Machine-learning estimates, not calculations

formula, space group, case, method, charge-conserving binding energy for Na_Al(-2) + Nb_Al(0) → Na_Al–Nb_Al(-2) [eV]
alpha-Al2O3, R-3c, sodium in place of one aluminum atom paired with a niobium atom occupying an aluminum site, ML-predicted HSE06, 0.22